Estimated by a model fitted to DFT

Zr₅Al₃C(101̄0) (P6₃/mcm) grown on YSi₂(001) (I4₁/amd) was studied in ML-predicted r²SCAN+rVV10, where its work of interfacial separation equals 3.07 J m⁻².
Within ML-predicted r²SCAN+rVV10, Ni₃Si(100) (Pm3̄m) grown on Ti₂C(100) (Fd3̄m) is found to have a work of interfacial separation of 4.35 J m⁻².
Within ML-predicted r²SCAN+rVV10, Bi(0001) on fluorite-structured BaF₂(110) (remark: this method failed a lab check: a work of adhesion's change between two substrates) is found to have a work of separation (WoS) of 0.2 J m⁻².
Within ML-predicted r²SCAN+rVV10, ScS(100) (Fm3̄m) grown on SrZnF₄(001) (I4₁/a) (remark: this method failed a lab check: work of separation) is found to have a work of interfacial separation of 1.22 J m⁻².
Within ML-predicted r²SCAN+rVV10, Fm-3m Ca(110) on P63/mmc LiO(11-20) (remark: this method failed a lab check: work of separation) is found to have a work of interfacial separation of 3.8 J m⁻².
LaMg(100) (Pm3̄m) grown on TiO₂(101) (I4₁/amd) was studied in ML-predicted r²SCAN+rVV10 (remark: this method failed a lab check: work of separation), where its work of interfacial separation equals 2.22 J m⁻².
Fm-3m La(100) on P6/mmm ScB2(10-11) was studied in ML-predicted r²SCAN+rVV10, where its work of interfacial separation equals 2.43 J m⁻².
NdTe(100) (Fm3̄m) grown on CaHBr(001) (P4/nmm) was studied in ML-predicted r²SCAN+rVV10 (remark: this method failed a lab check: work of separation), where its work of interfacial separation equals 0.22 J m⁻².
Li(111) (Im3̄m) grown on AlB₂(101̄1) (P6/mmm) was studied in ML-predicted r²SCAN+rVV10, where its work of interfacial separation equals 2 J m⁻².
Cc Cu2SnS3(010) on Fm-3m BaF2(110) was studied in ML-predicted r²SCAN+rVV10, where its work of interfacial separation equals 0.56 J m⁻².
Within ML-predicted r²SCAN+rVV10, Ni₂Si(100) (Pnma) grown on Pd₂₀Te₇(112̄0) (R3̄) is found to have a work of interfacial separation of 3.03 J m⁻².
Within ML-predicted r²SCAN+rVV10, AcH₂(111) (Fm3̄m) grown on CoGa(110) (Pm3̄m) is found to have a work of interfacial separation of 1.9 J m⁻².
Ni₃S₂(101̄1) (R32) grown on FePt(001) (P4/mmm) was studied in ML-predicted r²SCAN+rVV10, where its work of interfacial separation equals 3.5 J m⁻².
Within ML-predicted r²SCAN+rVV10, TiAlN₂(110) (P4/mmm) [rock salt (100)] grown on SiSe₂(010) (Ibam) (remark: this method failed a lab check: work of separation) is found to have a work of interfacial separation of 0.53 J m⁻².
Within ML-predicted r²SCAN+rVV10, Pb(111) (Fm3̄m) grown on KN₃(100) (I4/mcm) (remark: this method failed a lab check: work of separation) is found to have a work of interfacial separation of 0.26 J m⁻².
BaCO₃(100) (Pnma) grown on BaSiO₃(001) (P2₁2₁2₁) was studied in ML-predicted r²SCAN+rVV10, where its work of interfacial separation equals 0.7 J m⁻².